Approximate values: calculated results with some random noise added.

For a system consisting of In replacing Si in atomic layer 3 of the interface between amorphous Ti0.50(Si,Ge)0.50 and Si0.5Ge0.5 (site 1, coordinated to 2 Ge and 2 Si, wide sample 1), the approximate r2SCAN (VASP, relaxed, k points: 4) segregation energy from the bulk is about 0.18 eV.
Checked the approximate r2SCAN (Ansatz, unrelaxed, cells: 4) segregation energy from the bulk for a-Ti0.50Si0.50/Si (contact sample 26, dopant: As_Si, plane 3, site 4, NN: 4 Si) and got about -0.2 eV.
Applied to a-Ti0.50Si0.50/Si (contact sample 14, dopant: Sn_Si, plane 3, site 4, NN: 4 Si), approximate HSE06 + SOC gives the segregation energy from the bulk as -0.1 eV.
System: interstitial Sb in the amorphous film of an a-Ti0.50Ge0.50/Ge contact (site 1, 3 Ti and 5 Ge neighbors, sample 1); functional: approximate r2SCAN (VASP, unrelaxed, k points: 4, spin orbit: False); segregation energy from the bulk: 0.75 eV.
The approximate HSE06 + SOC value of the segregation energy from the bulk for the Se impurity occupying the Si site with 2 Ti, 2 Ge and 1 Si neighbours at the interface between Si0.5Ge0.5 and amorphous Ti0.50(Si,Ge)0.50 (plane 1, site 3, wide sample 3) is about -2.54 eV.
For the segregation energy from the bulk for As substituting for Si in plane 4 (site 6, 4 Si neighbors) at the a-Ti0.50Si0.50/Si interface, wide sample 6, the approximate r2SCAN (VASP, unrelaxed, k points: 3) value is -0.3 eV.
